Learned estimates of DFT results for possibly hypothetical materials

[ML-r²SCAN+rVV10] CaI2 (P42/mnm), (101) surface, from the bulk band edges: IP = 6.62 eV
[ML-r²SCAN+U] Sr₃MgCr₃AuO₁₄ (C2/m), at 300 K: isotopically pure lattice thermal conductivity = 1.77 W m⁻¹ K⁻¹